At the ML-hybrid DFT (HSE06) level, Bi3MoO6Cl3 in P21/m shows a predicted E_g of 2.44 eV.

According to ML-r2SCAN+rVV10, CsScCdTe3 in Cmcm, No. 63 has a predicted E_g of 1.35 eV.

According to ML-r2SCAN+rVV10, amorphous hafnium tantalum silicon oxide (Ta/(Hf+Ta+Si) = 0.39, Si/(Hf+Ta+Si) = 0.15) (remark: a learned potential made the glass) has a formation energy of -3.31 eV/atom.

At the ML-DD-RSH-CAM level, Zn_Ca in Ca2ZnWO6 in I4/m, No. 87 (remark: further charges may be stable) shows a (0/-) level relative to the valence band maximum of 5.04 eV.

At the ML-DFT (r2SCAN) level, Na5Sn2O6 in P-31m shows a plasma energy ħω_p of 2.02 eV.

At the ML-DFT (r2SCAN) level, ScPaTiO6 in P-31c, No. 163 shows a modulus of rigidity of 84 GPa.

According to ML-TASK, Ta7Ga2B4Ru2 in P4/mmm, No. 123 has a predicted E_g of 0.00 eV.

At the ML-DFT (r2SCAN) level, Ca2Lu2O5 in P21/c, No. 14 shows an electron band mass of 0.54 m_e.